Estimated by a model fitted to DFT

Calculations on NiAl (110) grown on AlAs (111)A with estimated r2SCAN+rVV10 (remark: this method failed a lab check: work of separation) yield a separation work of 1.33 J/m^2.
With estimated r2SCAN+rVV10, we obtain for ThP (100) grown on Cu2ZnGeS4 (001) (remark: this method failed a lab check: work of separation) a separation work of 1.15 J/m^2.